ML estimates for possibly hypothetical materials

When tetragonal Mn(PF6)2 (P-4m2) is calculated with ML-HSE06, the index of refraction is 1.360.